Properties predicted by machine learning for known or invented materials (not simulated directly):

We ran ML-r2SCAN on AuGa2 (space group Fm-3m) and found that its plasma frequency is 8.08 eV.
When ZrTi2AuO (space group R-3) is calculated with ML-r2SCAN, the plasma frequency is 2.09 eV.
We ran ML-r2SCAN+rVV10 on KPtIn (space group No. 14) and found that its plasma frequency is 2.66 eV.
When La₄PaAg₃SnAu₃ (space group No. 123) is calculated with ML-r2SCAN, the plasma frequency is 3.03 eV.